Estimates, from a fitted model

For each compound: ML-estimated elastic constant C33 [GPa]; ML-estimated formation enthalpy [eV/atom]; ML-estimated bulk modulus [GPa]; ML-estimated Debye temperature Θ_D [K]
Mg0.02Fe0.98CO3: 130 -1.57 118 520
SrAl4V2O12: 220 -3.08 113 585
Mg2ZnO3: 320 -2.67 158 717
AgGa0.97Al0.03Se2: 68 -0.52 53 201
Ca2Br3F7: 71 -2.32 29.2 228
TmSbO4: 310 -2.72 166 423
Mn2.8Si1.2: 270 -0.32 156 508
MnClF: 70 -2.28 48.3 302
Ca5Ga3Sn2As9: 90 -0.77 53 270
TeO1.2Li0.8: 90 -1.34 35.1 237
YCu3: 150 -0.21 90 266
ZnPdO2: 350 -1.16 153 384
Ti3As4: 210 -0.86 105 383
Cd0.0006Zn0.0284Hf0.029In0.942P: 100 -0.34 68 295
Mo0.78PbW0.22O4: 90 -1.83 62 235
Cs4Rb3Ni3Hg2Cl17: 38 -1.60 17.6 152
W5InB2: 410 -0.11 284 363
Bi0.9P0.1: 43 0.02 35.5 120
Mg0.063Zr0.063Ga0.5244Al0.3496N: 320 -1.12 184 659
Zn0.1Ni0.9F2: 200 -2.28 117 464
Ca2SbI2F5: 36 -2.78 25.9 190
HfFe2S5: 120 -1.01 63 293
PrCO3: 150 -2.75 95 400
Gd2CoLi4Ge2: 90 -0.51 50 296
CaCoC2O6: 120 -2.01 100 529
MnCl4: 23 -0.97 12.5 188
Ce2SeO2: 150 -3.43 93 313
Y10AlS15: 120 -2.31 78 334
K3Ir3C31: 90 0.10 91 482
Hf0.9Zr0.1: 190 -0.07 106 231
Hf0.7Ho0.3: 140 -0.09 76 216
Sn0.94Pb0.06: 80 -0.04 49.0 185